formula, space group, case, functional, remark, (-/0) level relative to the valence band maximum [eV]
AlLa7O12, P-1, magnesium incorporated on the lanthanum sublattice (Mg_La), ML-HSE, further charges may be stable, 0.91
MgSr2BaSi2O8, P-3m1, potassium incorporated on the barium sublattice (K_Ba), ML-r2SCAN with HSE06 band edges, further charges may be stable, 1.29
CaMgAsO4F, C2/c, silicon incorporated on the arsenic sublattice (Si_As), ML-r2SCAN with HSE06 band edges, further charges may be stable, 1.80
Cd2SnGeP4, I-4, Al on Sn's site, ML-r2SCAN with HSE06 band edges, further charges may be stable, 0.01
InAl2As3, Cc, Cr on In's site, ML-r2SCAN with HSE06 band edges, further charges may be stable, 1.07
TiAg2Se3, C2/m, silver vacancy (V_Ag), ML-r2SCAN with HSE06 band edges, further charges may be stable, 0.02
Cs3IO5, Cmcm, N on O's site, ML-r2SCAN with HSE06 band edges, further charges may be stable, 2.81
K3BAs2, C2/c, beryllium incorporated on the boron sublattice (Be_B), ML-DD-RSH-CAM, further charges may be stable, 1.19
scheelite gadolinium orthotantalate, -, oxygen vacancy (V_O), ML-r2SCAN with HSE06 band edges, further charges may be stable, 5.31
ZnSiSbP, I2_12_12_1, gallium incorporated on the silicon sublattice (Ga_Si), ML-r2SCAN with HSE06 band edges, further charges may be stable, 0.01
Ca2WO4, C2/c, Nb on W's site, ML-r2SCAN with HSE06 band edges, further charges may be stable, 0.87
MnMgTe4, P2_1/c, manganese on the tellurium site (Mn_Te), ML-r2SCAN+rVV10 with HSE06 band edges, further charges may be stable, 0.57
NaLaSe2, R-3m, Na vacancy, ML-r2SCAN+rVV10 with HSE06 band edges, further charges may be stable, 0.35
NpLa3O7, P-1, niobium incorporated on the neptunium sublattice (Nb_Np), ML-DD-RSH-CAM, further charges may be stable, 3.31
magnesium germanium nitride, Pna2_1, germanium on the nitrogen site (Ge_N), ML-DD-RSH-CAM, further charges may be stable, 3.33
B1 aluminium nitride, -, beryllium incorporated on the aluminum sublattice (Be_Al), ML-r2SCAN with HSE06 band edges, further charges may be stable, 0.37